# Surrogate-model predictions for materials that may not exist (not calculations)

We ran ML-HSE on CaZr₂O₅ [#63] (remark: without LO-TO splitting) and found that its maximum zone-center phonon frequency (no LO-TO splitting) is 753 cm-1.

We ran ML-r²SCAN on TmGa₃C₃ [#194] (remark: without LO-TO splitting) and found that its maximum zone-center phonon frequency (no LO-TO splitting) is 809 cm-1.

When SnClF [Pnma] is calculated with ML-r2SCAN+rVV10 (remark: without LO-TO splitting), the maximum zone-center phonon frequency (no LO-TO splitting) is 371 cm-1.

When alpha-C₂H₂O₄ is calculated with ML-r²SCAN (remark: without LO-TO splitting), the maximum zone-center phonon frequency (no LO-TO splitting) is 3326 cm-1.

We ran ML-r2SCAN+rVV10 on Cd3Si4As2C2S4 [P1] (remark: without LO-TO splitting) and found that its maximum zone-center phonon frequency (no LO-TO splitting) is 727 cm-1.

When FeF3 [Pm-3m] is calculated with ML-r2SCAN+U (remark: without LO-TO splitting), the maximum zone-center phonon frequency (no LO-TO splitting) is 561 cm-1.

We ran ML-r2SCAN+U on CdCaCoF7 [Pnma] (remark: without LO-TO splitting) and found that its maximum zone-center phonon frequency (no LO-TO splitting) is 581 cm-1.

We ran ML-r²SCAN on WSnSi [#216] (remark: without LO-TO splitting) and found that its maximum zone-center phonon frequency (no LO-TO splitting) is 343 cm-1.